Estimates, from a fitted model

Columns: ML-estimated band gap [eV]; ML-estimated enthalpy of formation from the elements [eV/atom]; ML-estimated atomic volume Ω [Å³ per atom]; ML-estimated hardness [gigapascals]; ML-estimated melting point [K]
PbSnNa₂S₄: 1.86 -0.86 24 1.36 1053
Sb₁.₉₂Ni₀.₀₈S₃: 1.55 -0.28 24 0.98 811
Ag₃KS₂: 1.29 -0.50 22 0.52 1069
AlGeTe₃: 1.20 -0.34 30 1.74 905
Ba₀.₅Ni₀.₅PbF₆: 3.40 -2.45 14.3 1.84 873
SrCsSbS₃: 2.46 -1.35 31 1.24 1072
MoCdEuSe₄: 1.41 -1.05 26 2.35 1294
BaZr₀.₉₃Fe₀.₀₇O₃: 3.21 -3.58 14.5 9.2 2586